Task: estimate the ML-r²SCAN+rVV10 with HSE06 band edges result for rhombohedral KErS2(0001)/rhombohedral AgScO2(0001) (remark: 4f levels left out).
Answer: conduction offset (film less substrate) -0.38 eV

Q: What does ML-r²SCAN+rVV10 with HSE06 band edges give for R-3m KErTe2(11-20) on P63/mmc MoTe2(0001) (remark: 4f levels left out)?
A: The conduction offset (film less substrate) is 0.89 eV.

Task: estimate the ML-r²SCAN+rVV10 with HSE06 band edges result for Fm-3m CeO2(110) on Pnma ScAlO3(100).
Answer: conduction offset (film less substrate) -2.74 eV

Q: What does ML-r²SCAN+rVV10 with HSE06 band edges give for rhombohedral In5Cl9(10-11)/trigonal ZrSe2(0001)?
A: The conduction offset (film less substrate) is 1.57 eV.